# Neural-network predictions for possibly hypothetical materials (not calculations)

Q: What does ML-r2SCAN give for IrPd2Te4 (C2/m, no. 12)?
A: The dielectric loss factor ε″ at 633 nm wavelength is 17.

Q: What does ML-r2SCAN give for Pt2Au3Zn3 (Pmmm)?
A: The dielectric loss factor ε″ at 633 nm wavelength is 14.

Task: estimate the ML-r2SCAN result for GaCo4S8 (C2/c, no. 15).
Answer: dielectric loss factor ε″ at 633 nm wavelength 12

Task: estimate the ML-r2SCAN result for Al2ZnPt2 (P4/mbm, no. 127).
Answer: dielectric loss factor ε″ at 633 nm wavelength 22

Q: What does ML-r2SCAN give for Pt14Ir7Ga29Sc14 (Amm2, no. 38)?
A: The dielectric loss factor ε″ at 633 nm wavelength is 20.

Q: What does ML-r2SCAN give for AlRh2Sr2Ge3 (Amm2, no. 38)?
A: The dielectric loss factor ε″ at 633 nm wavelength is 13.

Task: estimate the ML-r2SCAN result for SbTe5 (R-3m, no. 166).
Answer: dielectric loss factor ε″ at 633 nm wavelength 20

Q: What does ML-r2SCAN give for Zn2Ga6Ni13Pt (P2/m)?
A: The dielectric loss factor ε″ at 633 nm wavelength is 16.

Q: What does ML-r2SCAN give for Pd2Au6Al (P6322)?
A: The dielectric loss factor ε″ at 633 nm wavelength is 12.

Q: What does ML-r2SCAN give for ZrTi3Co4 (P4/mmm)?
A: The dielectric loss factor ε″ at 633 nm wavelength is 19.

Task: estimate the ML-r2SCAN result for Tc5W4Nb (Pm, no. 6).
Answer: dielectric loss factor ε″ at 633 nm wavelength 33

Task: estimate the ML-r2SCAN result for Co2Fe2Y (I4/mmm, no. 139).
Answer: dielectric loss factor ε″ at 633 nm wavelength 24